Learned estimates of DFT results for possibly hypothetical materials (not first-principles results)

When a (10-10)-oriented GaCu2Sc6 surface in P-31m is calculated with ML-r2SCAN, the work function is 3.2 eV.

When a (121)-oriented Sn2PdSc3 surface in Pnma is calculated with ML-r2SCAN+rVV10, the work function is 4.0 eV.

We ran ML-r2SCAN on a (0001)-oriented Mg7SiRh8 surface in P6_3/mmc and found that its work function is 4.0 eV.

When the (10-13) surface of SrLa2Ga6 in P6/mmm is calculated with ML-r2SCAN, the work function is 3.5 eV.

When a (10-11)-oriented Rh2Bi8Mn2TiTa surface in P-3m1 is calculated with ML-r2SCAN, the work function is 4.2 eV.

When a (0001)-oriented Ba5Si3 surface in P6_3/mcm is calculated with ML-r2SCAN+rVV10, the work function is 2.0 eV.

We ran ML-r2SCAN on a (013)-oriented BiIn3Ti12 surface in Pmmm and found that its work function is 3.9 eV.

When a (110)-oriented Pd5Sn30Y4La6 surface in I4mm is calculated with ML-r2SCAN, the work function is 4.0 eV.